Estimates, from a fitted model

For each compound: ML-estimated band gap [electron volts]; ML-estimated Debye characteristic temperature [kelvin]; ML-estimated maximum zone-centre phonon frequency [cm⁻¹]
CsK(PSe4)2 is 2.29 146 457
MnZn0.9Sc0.1Ti2N4 is 1.41 612 701
HgINaS is 2.66 123 343
FeGa2.56Al0.44 [P42/mnm, tetragonal] is 0.37 415 370
In2SnTe4 [Cccm, orthorhombic] is 0.67 167 165
Sb2Fe4O9 is 1.88 467 739
VMnH2O5 [P-1, triclinic] is 2.00 414 2478
Zn2K2S3 is 3.72 277 362
Zr0.79La0.21O1.893 is 5.06 527 769
Al0.94Mn0.06N is 5.04 873 804
Ga0.89Sb1.11Se0.15 is 0.60 250 239
PbSnSe2 is 0.23 184 67.0
Pb0.6Sn0.4Se is 0.10 183 51.2
Se1.8Te0.2As is 1.39 172 283
AgHf0.8Ti1.2N3 is 1.58 406 703
Mn3HV2O6 is 1.93 483 1027
AgZn3Al0.95Ga0.05S5 is 3.23 310 462
Ce2N2O is 1.81 391 654
BiTlAs2O6 is 2.90 231 827
PO is 4.95 298 1018
Al0.96Ga0.04Se is 2.36 245 446
RhAsS is 1.32 430 391
SiSb0.02P0.98Re [P4/nmm] is 0.73 491 544
ZnCuHfS3 is 1.57 266 350
AgAl0.99Ga0.01Te2 is 2.20 186 317
BiI0.92Br0.08O is 1.72 147 465
Cd0.16Hg0.84Te [F-43m, cubic] is 0.14 139 151
BiOBr0.88I0.12 is 2.24 163 489
NaGaBaTe3 [Pnma, orthorhombic] is 1.63 159 225
KCdSb0.1As0.9 is 0.46 210 192
ZnGd2GeO6 is 5.27 431 699
CsSn0.95Te0.05Cl3 is 2.48 165 152